Surrogate-model predictions for known or invented materials (not calculations).

monolayer h-BN on ZrN(100) was studied in ML-r2SCAN+rVV10, where its unrelaxed work of separation equals 0.47 J/m².

Fr2SiP2 [Ibam] (at 300 K) was studied in ML-r2SCAN+rVV10, where its isotopically pure lattice thermal conductivity equals 1.59 W/(m K).

Within ML-r2SCAN+U+rVV10, Sr7Ac4PbI24 [P1] is found to have a predicted band gap of 1.94 eV.

Ba2ZnGe2O7 [P-421m, #113] was studied in ML-r2SCAN meta-GGA, where its static dielectric constant equals 9.0.